ML-r²SCAN with HSE06 band edges gives a titanium dopant on a niobium site in BaNbTaO6 (space group P-31c, #163) (in the growth that favours it most) (remark: further charges may be stable) a formation energy with the Fermi level at midgap of -0.20 eV.
ML-r²SCAN with HSE06 band edges gives interstitial H in In(SeO3)(OH) (space group P-1) (remark: further charges may be stable) a (1+/0) CTL above the VBM of 3.27 eV.